Rough figures, taken from calculations and perturbed at random

According to approximate HSE, Al on Hf's site next to La on Hf's site in monoclinic HfO2 (space group P21/c) has a binding energy (positive if they attract) (Fermi level at the conduction band's bottom) of 0.53 eV.